## Bi12Ag3Cu [No. 62], (Bi_Ag + Ag_Bi) defect complex, charge: 0
ML-r2SCAN+rVV10 results
site-exchange energy for two neighboring atoms: 0.79 eV

## In2NiSe4 [No. 126], (Ni_In + In_Ni) defect complex, charge: 0
ML-r2SCAN+rVV10 results
site-exchange energy for two neighboring atoms: 1.11 eV

## Rh4SnTi5 [No. 166], (Sn_Rh + Rh_Sn) defect complex, charge: 0
ML-DFT-r2SCAN results
site-exchange energy for two neighboring atoms: 0.53 eV

## Mg4BiInO8 [Cmmm], Bi and In on each other's sites, charge: 0
ML-DFT-r2SCAN results
site-exchange energy for two neighboring atoms: 0.64 eV

## PbAg3 [No. 194], (Ag_Pb + Pb_Ag) defect complex, charge: 0
ML-DFT-r2SCAN results
site-exchange energy for two neighboring atoms: 0.45 eV

## HgCdSe2 [R3m], Cd and Hg on each other's sites, charge: 0
ML-r2SCAN+rVV10 results
site-exchange energy for two neighboring atoms: -0.01 eV

## NaCN2H [Pbcm], Na and N on each other's sites, charge: 0
ML-DFT-r2SCAN results
site-exchange energy for two neighboring atoms: 3.80 eV

## ErAl2Si2 [P4/nmm], Al and Si on each other's sites, charge: 0
ML-DFT-r2SCAN results
site-exchange energy for two neighboring atoms: 0.74 eV

## Zn2TiO4 [Pnma], Ti and Zn on each other's sites, charge: 0
ML-DFT-r2SCAN results
site-exchange energy for two neighboring atoms: 1.76 eV

## Sr14Ca2MnP24Pd7 [No. 164], (Pd_P + P_Pd) defect complex, charge: 0
ML-DFT-r2SCAN results
site-exchange energy for two neighboring atoms: 1.26 eV

## V4In2O13 [No. 14], one indium and one vanadium atom with their lattice sites swapped, charge: 0
ML-r2SCAN+U results
site-exchange energy for two neighboring atoms: 2.42 eV

## BiY4N3 [No. 139], (Bi_N + N_Bi) defect complex, charge: 0
ML-r2SCAN+rVV10 results
site-exchange energy for two neighboring atoms: 6.09 eV

## LaNi2Si2 [I4/mmm], Ni and Si on each other's sites, charge: 0
ML-DFT-r2SCAN results
site-exchange energy for two neighboring atoms: 1.57 eV

## AlMnCu2 [No. 148], (Cu_Mn + Mn_Cu) defect complex, charge: 0
ML-DFT-r2SCAN results
site-exchange energy for two neighboring atoms: 0.06 eV

## MoBaO3 [No. 62], (Ba_Mo + Mo_Ba) defect complex, charge: 0
ML-r2SCAN+U results
site-exchange energy for two neighboring atoms: 6.18 eV

## PbZn2O4 [No. 91], (Pb_Zn + Zn_Pb) defect complex, charge: 0
ML-DFT-r2SCAN results
site-exchange energy for two neighboring atoms: 0.78 eV

## Ni2LaSi [No. 166], (Ni_Si + Si_Ni) defect complex, charge: 0
ML-DFT-r2SCAN results
site-exchange energy for two neighboring atoms: 1.51 eV

## SIn2 [Fddd], In and S on each other's sites, charge: 0
ML-DFT-r2SCAN results
site-exchange energy for two neighboring atoms: 1.43 eV

## InCuSi4P4 [No. 1], (Si_In + In_Si) defect complex, charge: 0
ML-DFT-r2SCAN results
site-exchange energy for two neighboring atoms: 0.59 eV

## AgRhF6 [P-1], Ag and Rh on each other's sites, charge: 0
ML-DFT-r2SCAN results
site-exchange energy for two neighboring atoms: 1.58 eV

## PdNi4 [No. 71], (Pd_Ni + Ni_Pd) defect complex, charge: 0
ML-DFT-r2SCAN results
site-exchange energy for two neighboring atoms: -0.02 eV

## Sn2LiAs3 [No. 9], (Li_Sn + Sn_Li) defect complex, charge: 0
ML-DFT-r2SCAN results
site-exchange energy for two neighboring atoms: 1.01 eV

## InRu2Mg [No. 225], (In_Mg + Mg_In) defect complex, charge: 0
ML-DFT-r2SCAN results
site-exchange energy for two neighboring atoms: 0.16 eV

## CdTe [F-43m], Cd and Te on each other's sites, charge: 0
ML-DFT-r2SCAN results
site-exchange energy for two neighboring atoms: 4.91 eV